# Output of a DFT surrogate for possibly hypothetical materials

When CsSbBrF3 in R3 is calculated with ML-r²SCAN + SOC, the SOC-induced conduction-band spin splitting is 22.5 meV.
When tetragonal V4GaMn2 in I-42d, no. 122 is calculated with ML-r²SCAN, the interband ε_2 at 0.5 eV is 63.